Output of a DFT surrogate for materials that may not exist (not first-principles results)

When Fe2Pt3Rh6 (Pma2) is calculated with ML-r²SCAN, the plasma frequency is 3.6 eV.